Estimates from a network trained on simulations for materials that may not exist (not calculations):

ML-r2SCAN+rVV10 with HSE06 band edges run on Ir(111) on LiCl(110) (rock salt structure) finished: electron barrier = 4.38 eV
ML-r2SCAN meta-GGA run on Ti4PdZn3 (space group Pmma) finished: energy of formation = -0.30 eV per atom
ML-r2SCAN+rVV10 with HSE06 band edges run on InAlP2 (space group I-42d), interstitial Al, in the growth that favours it most (remark: further charges may be stable) finished: formation energy with Fermi level in mid gap = 3.51 eV
ML-r2SCAN+rVV10 run on Os(0001) on BaSO4(100) (baryte structure) (remark: this method failed a lab check) finished: work of separation = 0.65 J/m²
ML-r2SCAN meta-GGA run on monoclinic B₂CeN₂Zr₃ (space group P2₁/m, monoclinic) finished: estimated band gap = 0.00 eV
ML-r2SCAN meta-GGA run on orthorhombic Ti₂Ga₅Ge (titanium gallium germanide) (space group Cmmm, orthorhombic) finished: estimated band gap = 0.00 eV
ML-r2SCAN+rVV10 run on C4H4BrMnO4AsNb (space group P21/c) finished: estimated band gap = 2.22 eV
ML-r2SCAN+rVV10 with HSE06 band edges run on R-3m GeSb2Te4(0001) on Fm-3m CaF2(111) finished: valence offset (film less substrate) = 5.00 eV
ML-r2SCAN+D4 run on orthorhombic F₂NaO₂Re (space group Cmcm, orthorhombic) finished: estimated band gap = 0.00 eV
ML-r2SCAN, quasi-harmonic to first order run on Ba3B14 (space group P4/mmm) finished: mean linear thermal expansion at 300 K by r2SCAN = 6.6 10⁻⁶/K
ML-DFT (PBEsol) run on orthorhombic Yb-Ag-Au compound Yb₄Ag₉Au₃ (space group Cmc2₁, orthorhombic) finished: shear modulus = 27.1 GPa
ML-r2SCAN+rVV10 run on amorphous Al82La18 oxide (remark: a learned potential made the glass) finished: formation energy = -3.35 eV/atom
an ML model of the study of adsorption in HSE06 (starting from r2SCAN+rVV10's structures) run on tetragonal RuCo₅Si₂ (ruthenium cobalt silicide) (space group P4/mmm, tetragonal), (100) facet finished: adsorption energy of H by HSE06 = -0.79 eV
ML-r2SCAN+D3 run on amorphous Sb27Ge16Te48S9 (remark: a learned potential made the glass) finished: formation energy = -0.01 eV/atom
ML-r2SCANh run on orthorhombic PZT 40/60 (space group Cmm2, orthorhombic) finished: energy of formation = -2.61 eV per atom
ML-G0W0 with spin-orbit coupling run on trigonal Ge₄O₁₂Sr₂Th (space group P-3m1, trigonal) finished: estimated band gap = 5.97 eV